## Sn2MnBa3O9 (P-3m1)
ML-r2SCAN+U results
estimated least direct gap slope with log volume: -8.97 eV

## Mg2SiSe4 (Pnma)
ML-r2SCAN meta-GGA results
estimated least direct gap slope with log volume: 0.38 eV